# Machine-learning estimates for known or invented materials

crystal & symmetry & theory & result \\
\hline
Ag6 Ge3 S4 Sr3 Te11 & P$\bar{1}$, No. 2 & ML-HSE06 & optical dielectric constant 9.2 \\
Cr1 Hf1 O6 Sb1 & P4$_{2}$nm, No. 102 & ML-HSE06 & optical dielectric constant 4.28 \\
K4MgZn2Bi2Pd & Pmc21 & ML-r2SCAN & optical dielectric constant 9.4 \\
O4 Si3 & P4$_{2}$/mbc, No. 135 & ML-r2SCAN & optical dielectric constant 3.54 \\
erbium bromide (ErBr$_{3}$) & R$\bar{3}$, No. 148 & ML-HSE06 & optical dielectric constant 3.28 \\
As4 Ge1 Sn1 Zn2 & I$\bar{4}$, No. 82 & ML-r2SCAN & electronic dielectric permittivity ε$_{el}$ (r2SCAN meta-GGA) 13.6 \\
Ge1 La1 Rb1 S4 & P2$_{1}$, No. 4 & ML-HSE06 & optical dielectric constant 4.30 \\
tricadmium silicate (Cd$_{3}$SiO$_{5}$) & R3m, No. 160 & ML-HSE06, on the structure from r2SCANh & electronic contribution to the relative permittivity at the HSE06 level 3.70 \\
Sr2ClF3 & P4/nmm & ML-r2SCAN & electronic dielectric permittivity ε$_{el}$ (r2SCAN meta-GGA) 2.51 \\
Cr1 La1 O6 Te1 & P$\bar{3}$1c, No. 163 & ML-r2SCAN+U and HSE06 & optical dielectric constant 3.78 \\
Ca3 Ge1 Se4 & Pmn2$_{1}$, No. 31 & ML-HSE06 & optical dielectric constant 6.66 \\
kröhnkite-type Na$_{2}$Mn(SO$_{4}$)$_{2}$·2H$_{2}$O & - & ML-r2SCAN+U and HSE06 & optical dielectric constant 2.36 \\